ML-DFT (r2SCAN) gives Al1 Mg1(100) [Cmcm] an adsorption energy of S by r2SCAN of -2.06 eV.
ML-RPBE predicts that La3 Pd4 Y5(215) [P4/mmm] has an adsorption energy of O by RPBE of -3.30 eV.
ML-RPBE gives Ca1 Nd2 Se4(001) [Pnma] an adsorption energy of COOH by RPBE of 0.37 eV.
an ML model of the study of adsorption in HSE06+D4 (starting from r²SCAN's structures) predicts that the (121) surface of HfZr4TiGe4 [P4/m] has an adsorption energy of OH by HSE06+D4 of -2.71 eV.